## InGaAs (In fraction 0.8125)/gallium arsenide, coherently strained to (001)-oriented InP
ML-HSE06 with spin–orbit coupling results
remark: this method failed a lab check
conduction-band edge of GaAs above that of In0.8125Ga0.1875As: 0.3 eV

## InGaAs (In fraction 0.8125)/silicon, coherently strained to (001)-oriented GaSb
ML-HSE06 with spin–orbit coupling results
remark: this method failed a lab check
conduction-band edge of Si above that of In0.8125Ga0.1875As: -0.1 eV

## ZnS0.375Se0.1875Te0.4375/InAlP (In fraction 0.5), coherently strained to (001)-oriented GaAs
ML-HSE06 with spin–orbit coupling results
remark: this method failed a lab check
conduction-band edge of In0.5Al0.5P above that of ZnS0.375Se0.1875Te0.4375: -0.2 eV

## AlAsP (P fraction 0.875)/In0.1875Al0.125Ga0.6875As, coherently strained to (001)-oriented GaAs
ML-HSE06 with spin–orbit coupling results
remark: this method failed a lab check
conduction-band edge of In0.1875Al0.125Ga0.6875As above that of AlAs0.125P0.875: 0.2 eV

## AlGaN (Al fraction 0.0625)/In0.125Al0.625Ga0.25N, coherently strained to (0001)-oriented AlN
ML-HSE06 with spin–orbit coupling results
remark: this method failed a lab check
conduction-band edge of In0.125Al0.625Ga0.25N above that of Al0.0625Ga0.9375N: 0.2 eV

## In0.125Al0.6875Ga0.1875N/InAlN (In fraction 0.1875), coherently strained to (0001)-oriented GaN
ML-HSE06 with spin–orbit coupling results
remark: this method failed a lab check
conduction-band edge of In0.1875Al0.8125N above that of In0.125Al0.6875Ga0.1875N: -0.1 eV

## In0.4375Ga0.5625P/Hg0.5Mg0.5S on GaAs(001)
ML-HSE06 with spin–orbit coupling results
remark: this method failed a lab check
conduction-band edge of Hg0.5Mg0.5S above that of In0.4375Ga0.5625P: -0.8 eV

## Si0.71875Ge0.28125/In0.25Al0.75P on GaAs(110)
ML-HSE06 with spin–orbit coupling results
remark: this method failed a lab check
conduction-band edge of In0.25Al0.75P above that of Si0.71875Ge0.28125: 0.2 eV

## In0.75Ga0.25As0.9375P0.0625/Al0.1875Ga0.8125As0.75Sb0.25, coherently strained to (110)-oriented Ge
ML-HSE06 with spin–orbit coupling results
remark: this method failed a lab check
conduction-band edge of Al0.1875Ga0.8125As0.75Sb0.25 above that of In0.75Ga0.25As0.9375P0.0625: 0.6 eV

## ZnSe/InP on GaAs(001)
ML-HSE06 with spin–orbit coupling results
remark: this method failed a lab check
conduction-band edge of InP above that of ZnSe: -0.3 eV

## InGaP (In fraction 0.5625)/AlAsP (P fraction 0.0625), coherently strained to (001)-oriented Ge
ML-HSE06 with spin–orbit coupling results
remark: this method failed a lab check
conduction-band edge of AlAs0.9375P0.0625 above that of In0.5625Ga0.4375P: 0.0 eV

## InAsSb (Sb fraction 0.25)/In0.875Ga0.125As0.875Sb0.125, coherently strained to (110)-oriented InP
ML-HSE06 with spin–orbit coupling results
remark: this method failed a lab check
conduction-band edge of In0.875Ga0.125As0.875Sb0.125 above that of InAs0.75Sb0.25: -0.1 eV

## InAlN (In fraction 0.25)/aluminum nitride, coherently strained to (0001)-oriented AlN
ML-HSE06 with spin–orbit coupling results
remark: this method failed a lab check
conduction-band edge of AlN above that of In0.25Al0.75N: 1.5 eV

## InAs0.125P0.875/In0.375Ga0.625P on AlAs0.5625Sb0.4375(001)
ML-HSE06 with spin–orbit coupling results
remark: this method failed a lab check
conduction-band edge of In0.375Ga0.625P above that of InAs0.125P0.875: 0.3 eV

## SiGe (Ge fraction 0.84375)/GaAsSb (Sb fraction 0.875), coherently strained to (001)-oriented Si
ML-HSE06 with spin–orbit coupling results
remark: this method failed a lab check
conduction-band edge of GaAs0.125Sb0.875 above that of Si0.15625Ge0.84375: 0.0 eV

## MgSTe (Te fraction 0.0625)/AlAsSb (Sb fraction 0.25), coherently strained to (001)-oriented GaAs
ML-HSE06 with spin–orbit coupling results
remark: this method failed a lab check
conduction-band edge of AlAs0.75Sb0.25 above that of MgS0.9375Te0.0625: -0.2 eV